Predictions of a model fitted to DFT for known or invented materials

We ran ML-r2SCAN+rVV10 with HSE06 band edges on R-3m MgAl2Se4(0001) on I41/amd HfSiO4(100) and found that its barrier height for holes going from MgAl2Se4 to HfSiO4 is 3.7 eV.

We ran ML-r2SCAN+rVV10 with HSE06 band edges on cubic C(110) on top of Sr3P4(110) and found that its barrier height for holes going from C to Sr3P4 is -0.8 eV.

We ran ML-r2SCAN+rVV10 with HSE06 band edges on Na2Te(111) on top of PbS(110) and found that its barrier height for holes going from Na2Te to PbS is -0.7 eV.

When CdSnP2(110) on top of ScPtSb(110) is calculated with ML-r2SCAN+rVV10 with HSE06 band edges, the barrier height for holes going from CdSnP2 to ScPtSb is -1.1 eV.

We ran ML-r2SCAN+rVV10 with HSE06 band edges on Bi2Se3O10(100) on top of hexagonal GaN(0001)A and found that its barrier height for holes going from Bi2Se3O10 to GaN is -0.5 eV.

We ran ML-r2SCAN+rVV10 with HSE06 band edges on TlBr(110) on top of TlI(010) and found that its barrier height for holes going from TlBr to TlI is -0.4 eV.

We ran ML-r2SCAN+rVV10 with HSE06 band edges on SrIn2O4(100) on top of AlInN2(100) [wurtzite (11-20)] and found that its barrier height for holes going from SrIn2O4 to AlInN2 is -1.7 eV.

When Bi2Al4O9(010) on top of cubic CdS(110) is calculated with ML-r2SCAN+rVV10 with HSE06 band edges, the barrier height for holes going from Bi2Al4O9 to CdS is -0.9 eV.

We ran ML-r2SCAN+rVV10 with HSE06 band edges on CaGeN2(110) on top of Sc2O3(110) and found that its barrier height for holes going from CaGeN2 to Sc2O3 is 1.9 eV.

We ran ML-r2SCAN+rVV10 with HSE06 band edges on tetragonal ZrO2(101) on top of CdP2(100) and found that its barrier height for holes going from ZrO2 to CdP2 is -3.2 eV.

When P-1 Ca2V2O7(101) on P-1 HfZrO4(001) [baddeleyite (001)] is calculated with ML-r2SCAN+rVV10 with HSE06 band edges, the barrier height for holes going from Ca2V2O7 to HfZrO4 is -0.2 eV.

We ran ML-r2SCAN+rVV10 with HSE06 band edges on BaWO4(001) on top of MgGeAs2(110) and found that its barrier height for holes going from BaWO4 to MgGeAs2 is -3.9 eV.

When R-3m RbHoS2(10-14) on F-43m CdSe(100) is calculated with ML-r2SCAN+rVV10 with HSE06 band edges (remark: 4f levels left out), the barrier height for holes going from RbHoS2 to CdSe is -0.5 eV.

We ran ML-r2SCAN+rVV10 with HSE06 band edges on ZnIn2Te4(001) on top of Ba3Nb2O8(01-12) and found that its barrier height for holes going from ZnIn2Te4 to Ba3Nb2O8 is 3.1 eV.

We ran ML-r2SCAN+rVV10 with HSE06 band edges on AgCoO2(0001) on top of cubic GaN(110) and found that its barrier height for holes going from AgCoO2 to GaN is 0.8 eV.

When MgSe(100) on top of Ca4As2O(001) is calculated with ML-r2SCAN+rVV10 with HSE06 band edges, the barrier height for holes going from MgSe to Ca4As2O is -0.9 eV.

We ran ML-r2SCAN+rVV10 with HSE06 band edges on ZnWO4(010) on top of TbNiSb(110) (remark: 4f levels left out) and found that its barrier height for holes going from ZnWO4 to TbNiSb is -3.8 eV.

When NaBr(100) on top of Sc2SiO5(20-1) [C2/c] is calculated with ML-r2SCAN+rVV10 with HSE06 band edges, the barrier height for holes going from NaBr to Sc2SiO5 is 0.6 eV.

We ran ML-r2SCAN+rVV10 with HSE06 band edges on LaYO3(100) on top of MoSe2(0001) and found that its barrier height for holes going from LaYO3 to MoSe2 is -1.2 eV.

When SnS2(0001) on top of BeSe(110) is calculated with ML-r2SCAN+rVV10 with HSE06 band edges, the barrier height for holes going from SnS2 to BeSe is -0.9 eV.

When Ba2SnO4(001) on top of NdSF(001) is calculated with ML-r2SCAN+rVV10 with HSE06 band edges (remark: 4f levels left out), the barrier height for holes going from Ba2SnO4 to NdSF is 0.9 eV.

When Pnma LaYO3(100) on F-43m AlAs(100) is calculated with ML-r2SCAN+rVV10 with HSE06 band edges, the barrier height for holes going from LaYO3 to AlAs is -2.8 eV.

When ZrSe2(0001) on top of Si2N2O(100), fit 3 is calculated with ML-r2SCAN+rVV10 with HSE06 band edges, the barrier height for holes going from ZrSe2 to Si2N2O is 3.2 eV.

We ran ML-r2SCAN+rVV10 with HSE06 band edges on P42/mnm TiO2(100) on P42/mnm MgH2(100), fit 2 and found that its barrier height for holes going from TiO2 to MgH2 is -0.3 eV.